# Predictions of a model fitted to DFT for known or invented materials (not calculations)

| Compound | Symmetry | Theory | Result |
|---|---|---|---|
| orthorhombic Sc2YLaAs4 | #59 | ML-r2SCAN+rVV10 | best-axis ρλ 96 ×10⁻¹⁶ Ω m² |
| La2Zr6Nb3Bi9O36 | P-1 | ML-r2SCAN+rVV10 shifted to the HSE06 gap | Δn(λ → ∞) 0.056 |
| monoclinic Au2PdF12 | #15 | ML-r2SCAN+SOC | k-linear spin-splitting coefficient of the valence band 0.0000 eV Å |
| YNiGa3Al | Cmcm | ML-r2SCAN meta-GGA | elastic modulus c13 65 GPa |
| tetragonal AuNbMg2N | #123 | ML-r2SCAN meta-GGA | position of the lowest plasmon resonance 12.9 eV |
| hexagonal FrV3O12Te2 | #173 | ML-r2SCAN meta-GGA | estimated min. direct gap (incl. SOC) 2.82 eV |
| hexagonal GeTaTe4 | #191 | ML-r2SCAN meta-GGA | reflectance at the local minimum of the reflection spectrum 34.1 % |
| Y6Mg5Bi | Immm | ML-r2SCAN meta-GGA | worst-axis resistivity scaling figure of merit ρ0 × λ 31.6 ×10⁻¹⁶ Ω m² |
| orthorhombic Mo4KCs3O8F12 | #74 | ML-r2SCAN meta-GGA | Debye temperature TD 194 K |
| triclinic Dy2Fe5P6O24 | #2 | ML-r2SCAN+U shifted to the HSE06 gap | absorption threshold for vertical transitions at α = 10 μm⁻¹ 4.59 eV |
| trigonal Ag2AuRu5 | #156 | ML-r2SCAN meta-GGA | ρλ 9.4 ×10⁻¹⁶ Ω m² |
| S3Ni4Ge | I4/mcm | ML-r2SCAN meta-GGA | visible light transmittance of a 10 nm film 28.8 % |